| crystal | space group | system | theory | remark | result |
|---|---|---|---|---|---|
| Ni3WO6 | R-3 | interstitial Ni | ML-HSE06 | further charges may be stable | trap level Et − Ev (+/0) 3.14 eV |
| VSb2/GaAs (110) interface | - | - | ML-r2SCAN with HSE06 band edges | this method failed a lab check | φBn 0.73 eV |
| GaNb on amorphous Al2O3 | - | - | ML-r2SCAN | a learned potential made the glass | unrelaxed interfacial separation energy per unit area 0.88 J m-2 |
| rhombohedral Mg2Mn3Tl6InO18 | R3, No. 146 | (0001) facet | ML-r2SCAN+U | - | surface energy γ 0.83 J m-2 |
| GaAsP (P content 43.75%)–In0.0625Al0.75Ga0.1875As0.3125P0.6875 heterointerface on a (001) GaAs0.25P0.75 substrate | - | - | ML-HSE06+SOC | this method failed a lab check | valence band offset ΔEv (positive if lower in the second layer) 0.57 eV |
| tetragonal NiAu5 | P4/mmm, No. 123 | - | ML-HSE06 | - | predicted energy gap 0.00 eV |
| tetragonal AgPt2AlSe4 | I-42m, No. 121 | In_Pt center | ML-DD-RSH-CAM | further charges may be stable | trap level Et − Ev (+/0) 0.82 eV |
| ScGa3 | I4/mmm | - | ML-r2SCAN | without LO-TO splitting | highest phonon wavenumber at q = 0 (without LO–TO splitting) 242 1/cm |
| crystalline WAlZr2 on amorphous ZrO2, interfacial oxygen 7 nm⁻² | - | - | ML-r2SCAN | a learned potential made the glass; this method failed a lab check | Φm,eff 3.65 eV |
| Pnnm CaCl2(010) on P-4m2 CdZnTe2(100) [zincblende (110)], fit 3 | - | - | ML-r2SCAN+rVV10 with HSE06 band edges | - | valence band offset ΔEv (positive if lower in the substrate) -3.11 eV |
| In (001)/single-layer MoSSe (S side down) junction | - | - | ML-r2SCAN+rVV10 | - | unrelaxed separation energy per unit area 0.45 J m-2 |
| rhombohedral Mg2SnTe2I2 | R-3m, No. 166 | - | ML-r2SCAN+rVV10 | - | formation energy -0.86 eV per atom |
| monoclinic Ca3Mg6Mn3Ag2Se14 | Pc, No. 7 | - | ML-r2SCAN+rVV10 | - | predicted energy gap 0.00 eV |
| orthorhombic Ag2GeS3 | Cmc21, No. 36 | P_S center, at the chemical potential limit most favorable to the defect | ML-r2SCAN with HSE06 band edges | further charges may be stable | energy of defect formation with the Fermi level at the gap centre 0.85 eV |
| I4/mmm Bi2O2Se(101) on P63mc AlN(0001)A, fit 2 | - | - | ML-r2SCAN+rVV10 | this method failed a lab check | work per unit area to separate the interface into two free surfaces 2.22 J m-2 |
| orthorhombic Sr3Sn4 | Cmcm, No. 63 | - | ML-r2SCAN | - | formation energy -0.67 eV per atom |
| Li3GeSb8 | P2/m | - | ML-HSE06+D3 | - | predicted energy gap 0.00 eV |
| GaSc2SnTe2 | P4/mmm | (001) surface | ML-r2SCAN | - | work function φ 4.76 eV |
| largely disordered ScSr on amorphous ZrO2 | - | - | ML-r2SCAN | a learned potential made the glass; this method failed a lab check | Φm,eff 3.47 eV |
| InAs0.9375P0.0625/In0.5625Al0.4375P on InP(110) | - | - | ML-HSE06+SOC | this method failed a lab check | conduction band offset ΔEc (positive if lower in the first layer) 0.73 eV |
| cubic LiIrCdH6 | F-43m, No. 216 | - | ML-r2SCAN | - | predicted energy gap 3.53 eV |
| tetragonal YTaO4 | I41/amd, No. 141 | V_O center, at the chemical potential limit most favorable to the defect | ML-r2SCAN with HSE06 band edges | further charges may be stable | energy of defect formation with the Fermi level at the gap centre 0.83 eV |
| amorphous Si44Al32Sc12Mg12 oxide | - | - | an ML model of a learned potential | - | dens. 2.65 g/cm^3 |
| In0.25Ga0.75As/Ge on GaAs(001) | - | - | ML-HSE06+SOC | this method failed a lab check | conduction band offset ΔEc (positive if lower in the first layer) 0.22 eV |
| Mo(110) on Sr-ended SrSnO3(010) (orthorhombic perovskite structure) | - | - | ML-r2SCAN+rVV10 | this method failed a lab check | reversible work per unit area to separate the interface into two free surfaces 1.14 J m-2 |
| Ag/AlSb (110) interface | - | - | ML-r2SCAN | - | specific interfacial energy 0.69 J m-2 |
| cubic Nd6Co19Ru4 | F-43m, No. 216 | - | ML-r2SCAN | - | elastic shear modulus 34.6 GPa |
| orthorhombic TiNiRuIr | Pmmm, No. 47 | (1 0 2) facet | ML-LDA | - | work function φ 4.85 eV |
| monoclinic Al2Ga7Bi4 | C2/m, No. 12 | - | ML-r2SCAN | - | elastic shear modulus 10.7 GPa |
| 2L-BrS2 | - | - | ML-r2SCAN+rVV10 | this method failed a lab check | energy per unit area required to separate the layers 0.230 J m-2 |
| triclinic CdCoP2O7 | P1, No. 1 | - | ML-r2SCAN+U | - | me* 1.19 m_e |
| rhombohedral Ga9Zn | R-3m, No. 166 | - | ML-r2SCAN | - | compression modulus 60 GPa |